Surrogate-model predictions

tetragonal SrTiO3, one Ga atom in place of a host Ti atom adjacent to one Ge atom in place of a host Sr atom by ML-predicted HSE06 -> binding energy (positive if they attract) (Ga_Ti(-1) + Ge_Sr(0) → Ga_Ti–Ge_Sr(-1)) 0.07 eV
wurtzite GaN, P on Ga's site next to Ta on Ga's site by ML-estimated HSE06 -> binding energy in the neutral charge state 0.93 eV
zinc-blende AlAs, W_Al–V_Al complex [0] by estimated r2SCAN -> diffusion barrier 2.15 eV
c-Si, Pd substituting for Si and the Cl_i defect on neighbouring sites by ML-estimated HSE06 -> binding energy (positive if they attract) (Fermi level at mid-gap) 0.98 eV
monoclinic HfO2, aluminum replacing a hafnium atom paired with iron on the hafnium site by ML-predicted HSE06 -> pair binding energy for a Fermi level at the host's own trapped hole's level 0.18 eV
θ-Al2O3, interstitial Br, q = +3 by estimated r2SCAN -> hopping barrier for long-range diffusion 1.09 eV
α-quartz SiO2 (space group P3221), V_O vacancy next to a H_i interstitial by ML-predicted HSE06 -> pair binding energy (v_O(0) + H_i(0) → v_O–H_i(0)) 1.08 eV
MgO (space group Fm-3m), -2 state of Ti(Mg) diffusing via V(Mg), rock-salt by ML-r2SCAN -> hopping barrier for long-range diffusion 2.46 eV
2H-WSe2, 1NN complex of Be at a site normally held by W with an interstitial W atom by ML-predicted HSE06 (remark: shallow levels aren't counted) -> (+1/0) level measured from the valence band maximum 0.04 eV
zinc-blende InP, Zn_In-F_i complex by estimated HSE06 -> binding energy, neutral complex from neutral partners 1.03 eV
bulk hexagonal BN, complex of one Sc atom in place of a host B atom and the Ca-on-B substitution at nearest-neighbour separation by surrogate HSE06 (remark: shallow levels aren't counted) -> (0/-1) level measured from the valence band maximum 2.45 eV
4H-SiC (space group P63mc), nearest-neighbour pair of a single Li interstitial and P occupying one C site by ML-estimated HSE06 -> binding energy (positive if they attract) (P_C(+1) + Li_i(+1) → P_C–Li_i(+2)) -0.28 eV
wurtzite BeO, Ca_Be substitution paired with a N_O substitution by ML-predicted HSE06 -> Fermi-level-dependent binding energy at mid-gap -0.16 eV
cubic CeO2, single Ag atom replacing Ce paired with B at a site normally held by Ce at nearest-neighbour distance by ML-predicted HSE06 -> pair binding energy (Ag_Ce(0) + B_Ce(+1) → Ag_Ce–B_Ce(+1)) 1.22 eV
rutile TiO₂ (space group P4₂/mnm), complex formed by substitutional germanium on the titanium site and the vanadium interstitial by estimated HSE06 -> association energy for (Ge(Ti)-vanadiumᵢ)⁺³ formed from Ge(Ti)⁰ + vanadiumᵢ⁺³ (energy released on pairing) 0.25 eV
diamond, Cl on C's site next to Cl on C's site by ML-HSE06 -> binding energy (Fermi level at mid-gap) 3.33 eV
GeO2 (space group P42/mnm), vacancy-mediated Mn_Ge (V_Ge partner) carrying total charge -4, rutile by ML-HSE06 -> energy barrier for diffusion (excluding formation) 2.86 eV
germanium, one In atom in place of a host Ge atom adjacent to Zn on the Ge sublattice by surrogate HSE06 (remark: shallow levels aren't counted) -> transition level above valence band (-2/-3) 0.61 eV
CaF2 (space group Fm-3m), Al migration by the interstitial mechanism, fluorite-type, charge -1 by surrogate r2SCAN -> migration energy 0.9 eV
bixbyite In2O3, 1NN complex of a vacancy left by a missing In atom with the Li_In substitutional defect by estimated HSE06 (remark: shallow levels aren't counted) -> transition level below conduction band (0/-1) 1.18 eV
rhombohedral LaAlO3, nearest-neighbor pair of a Sn atom occupying a La site and B on the La site by ML-HSE06 (remark: shallow levels aren't counted) -> ε(+2/+1) above the valence band maximum 0.42 eV
orthorhombic Si2N2O, N monovacancy adjacent to Sr occupying one Si site by ML-estimated HSE06 (remark: shallow levels aren't counted) -> CBM-referenced depth of ε(-1/-2) 1.47 eV
HfZrO4 (space group Pc), Mg_Hf-Na_Hf complex, an ordered alloy by ML-predicted HSE06 (remark: shallow levels aren't counted) -> ε(-3/-5) above the valence band maximum 2.14 eV
SiGe, ordered as zinc blende (the real alloy is random), nearest-neighbor pair of a Cr atom at an interstitial site and B replacing a Si atom by ML-estimated HSE06 -> binding energy of the 0 complex 0.56 eV